At the ML-r²SCAN level, (NH₄)₂Cd₄ClF₉ [P2₁/m] shows a bulk modulus B0 of 59 GPa. At the ML-r²SCAN level, ZrBa on top of a-HfO₂ (remark: a learned potential made the glass) shows an unrelaxed W_sep of 2.4 J m-2.